La₂Ir₂Te in P6̄m2 / ML-r2SCAN+rVV10 / compression modulus 96 GPa
amorphous Nb53Al28Mo19 oxide / ML-r2SCAN+rVV10 (remark: a learned potential made the glass) / material density 4.13 g/cm3
Ta₂Mn₁₀P₃O₂₅ in Fmmm / ML-r2SCAN+U / valence-band hole effective mass 4.4 m₀
SnGe₂O₆ in P4₂/mnm / ML-r2SCAN / enthalpy of formation -1.80 eV/atom
MgBe3Te4 in P63mc, (10-10) surface / ML-r2SCAN+rVV10 / surface energy 0.46 J/m²
rhombohedral KLaO₂ (101̄4) with a trigonal Ta₂C (0001) overlayer, lattice match 3 / ML-r2SCAN+rVV10 (remark: this method failed a lab check) / work per unit area to separate the interface into two free surfaces 1.31 J/m²
glassy Te-Zr-Se-Ga (21 at.% Zr, 17 at.% Se and 14 at.% Ga, balance Te) / ML-r2SCAN (remark: a learned potential made the glass) / static k value 19.9
YB₁₂/6H-SiC (0001̄) / ML-r2SCAN with HSE06 band edges (remark: this method failed a lab check) / Ec − EF at the interface 1.77 eV
ZnNiSiO₄ in Imma / ML-r2SCAN+U / shear modulus 98 GPa
Ca₂Sr₂Bi in C2/c / ML-r2SCAN / plasma frequency ωp 1.38 eV
monolayer PtS2 on Mo(100) / ML-r2SCAN+rVV10 with HSE06 band edges (remark: this method failed a lab check) / Ec − EF at the interface 1.73 eV
ordered GaSb₀.₇₅P₀.₂₅ in I4̄2m, Mg replacing Ga / ML-DD-RSH-CAM (remark: further charges may be stable) / (0/-) defect level above the top of the valence band 0.00 eV